Machine-learning estimates for materials that may not exist (not calculations)

1. NaScAs2O7 in P2_1/c: ML-DFT (r2SCAN) mean electron effective mass 0.57 m_e